Predictions of a model fitted to DFT for materials that may not exist:

formula	space group	theory	γ_surf [J/m2]
ordered In0.5Al0.5Bi (114) surface	No. 122	ML-r2SCAN+rVV10	0.55